AlGaAs<sub>2</sub> (100) [P-4m2] [zincblende (110)]/BaSrTi<sub>2</sub>O<sub>6</sub> (110) [I4mm] [perovskite (100)] heterojunction by ML-r²SCAN+rVV10 with HSE06 band edges -> valence offset (film less substrate) 2.89 eV
yttrium zinc germanide (Y<sub>3</sub>ZnGe<sub>2</sub>) [Pnma, no. 62] by ML-r2SCAN -> shear modulus 51 GPa
Nb (110) [Im-3m]/YTaO<sub>4</sub> (010) [P2/c] by ML-r²SCAN+rVV10 with HSE06 band edges (remark: this method failed a lab check) -> electron barrier 1.03 eV
MgGeO<sub>2</sub> [P1, no. 1] by ML-r²SCAN+U+rVV10 -> bulk modulus 55 GPa
intermetallic Zr<sub>4</sub>In<sub>3</sub> [P6/mmm, no. 191] by ML-r2SCAN -> bulk modulus 104 GPa
MoSe<sub>2</sub> monolayer–Al<sub>2</sub>Zn<sub>2</sub>O<sub>5</sub> interface by ML-r²SCAN with hybrid band edges (remark: a learned potential made the glass; this method failed a lab check) -> electron barrier 1.03 eV
neodymium copper germanide (Nd<sub>2</sub>CuGe) [P312, no. 149] by ML-r2SCAN -> formation energy -0.57 eV per atom
intermetallic VZn<sub>2</sub> [I4<sub>1</sub>/amd, no. 141] by ML-r2SCAN -> plasma energy in r2SCAN 2.99 eV
Ra<sub>2</sub>Ba<sub>2</sub>O(O<sub>2</sub>)<sub>3</sub> [C2/m, no. 12] by ML-r²SCAN+rVV10 -> electron effective mass 0.73 electron masses
Zn(NH<sub>2</sub>)F [Pmm2, no. 25] by ML-r2SCAN -> electron effective mass 0.46 electron masses
amorphous WTeSe (atomic ratio W:Te:Se = 24:71:5) by ML-r²SCAN with HSE06's shift (remark: a learned potential made the glass; this method failed a lab check) -> estimated Tauc gap 1.06 eV
Zn<sub>2</sub>Ge<sub>2</sub>PAs<sub>3</sub> [C2, no. 5] by ML-r2SCAN (remark: without LO-TO splitting) -> highest zone-center phonon 347 cm⁻¹